A fitted model's guesses for known or invented materials.

[ML-r2SCAN+U shifted to the HSE06 gap] SrBi3Ga3TiO12 [R3, No. 146]: refractive index at 589 nm (along c) = 2.28
[ML-r2SCAN shifted to the HSE06 gap] Ba2Sr3Gd5Al5O20 [P-62m, No. 189]: refractive index at 589 nm (along c) = 1.89
[ML-r2SCAN+U+rVV10 shifted to the HSE06 gap] BaMgCdH2 [C2/m, No. 12]: refractive index at 589 nm (along c) = 3.06
[ML-r2SCAN+rVV10 shifted to the HSE06 gap] Tl2O(SeO3)2 [Pba2, No. 32]: refractive index at 589 nm (along c) = 2.00
[ML-r2SCAN shifted to the HSE06 gap] Zn2GeS4 [Pnma]: refractive index at 589 nm (along c) = 2.43
[ML-r2SCAN+U shifted to the HSE06 gap] Ca6Ni5O15 [Cm, No. 8]: refractive index at 589 nm (along c) = 2.71
[ML-r2SCAN shifted to the HSE06 gap] MgCaS2 [Pmc21, No. 26]: refractive index at 589 nm (along c) = 2.14
[ML-r2SCAN shifted to the HSE06 gap] BaGa2As4S34 [I-4, No. 82]: refractive index at 589 nm (along c) = 2.37
[ML-r2SCAN shifted to the HSE06 gap] BaNiW2O8 [I-4m2, No. 119]: refractive index at 589 nm (along c) = 1.92
[ML-r2SCAN+rVV10 shifted to the HSE06 gap] K2AgCdI5 [Cmc21, No. 36]: refractive index at 589 nm (along c) = 2.11
[ML-r2SCAN shifted to the HSE06 gap] MgV2Se6 [C2/c, No. 15]: refractive index at 589 nm (along c) = 3.48
[ML-r2SCAN shifted to the HSE06 gap] NaBaYS3 [Cmcm, No. 63]: refractive index at 589 nm (along c) = 2.29